Machine-learning estimates, not calculations

Compound, Space group, System, Functional, Remark, Result
monoclinic zirconia, "P2_1/c, monoclinic", Sc–Ba complex (Sc_Zr–Ba_Zr), ML-estimated HSE06 hybrid DFT, -, pairing energy (> 0 is attractive) for Ba_Zr^+1 + Sc_Zr^-1 → (Ba_Zr-Sc_Zr)^0 0.92 eV
3C-silicon carbide, -, "diffusion of Si-site Co via Si vacancies, -2 charge state", surrogate r2SCAN meta-GGA, -, migration barrier 3.49 eV
bixbyite indium oxide, "Ia-3, cubic", Li–Ge complex (Li_i–Ge_In), ML-estimated HSE06 hybrid DFT, -, pairing energy (> 0 is attractive) for neutral pair from neutral constituents -0.17 eV
α-quartz SiO2, P3221, Mg on Si's site next to interstitial Cu, ML-estimated HSE06 hybrid DFT, shallow levels aren't counted, (+1/0) charge transition level above the VBM 2.43 eV
monoclinic hafnium oxide, "P2_1/c, monoclinic", N–B complex (N_O–B_Hf), ML-predicted HSE06 hybrid DFT, shallow levels aren't counted, (+4/+3) charge transition level above the VBM 0.94 eV
alpha-germanium, -, Te–P complex (Te_Ge–P_Ge), estimated HSE06 hybrid DFT, -, pairing energy (> 0 is attractive) for P_Ge^+1 + Te_Ge^+2 + e⁻ → (P_Ge-Te_Ge)^+2 -0.26 eV
bixbyite yttrium oxide, -, Na–C complex (Na_Y–C_Y), ML-estimated HSE06 hybrid DFT, -, pairing energy (> 0 is attractive) for C_Y^+3 + Na_Y^0 → (C_Y-Na_Y)^+3 1.29 eV
rhombohedral yttrium oxyfluoride, -, "diffusion of Y-site Fe via Y vacancies, +2 charge state", ML-predicted r2SCAN meta-GGA, -, migration barrier 3.4 eV
wurtzite GaN, P63mc, C on Ga's site next to Ca on Ga's site, ML-predicted HSE06 hybrid DFT, -, pairing energy (> 0 is attractive) for C_Ga^+1 + Ca_Ga^0 → (C_Ga-Ca_Ga)^+1 1.52 eV
wurtzite aluminum nitride, "P6_3mc, hexagonal", Fe–As complex (Fe_Al–As_N), estimated HSE06 hybrid DFT, -, pairing energy (> 0 is attractive) for neutral pair from neutral constituents 0.54 eV
beta-gallium oxide, "C2/m, monoclinic", vanadium in an interstitial position next to Hf on the Ga site, estimated HSE06 hybrid DFT, shallow levels aren't counted, (+2/+1) charge transition level above the VBM 3.48 eV
alpha-alumina, "R-3c, rhombohedral", Fe–C complex (Fe_i–C_O), estimated HSE06 hybrid DFT, -, pairing energy (> 0 is attractive) for EF at the VBM -4.27 eV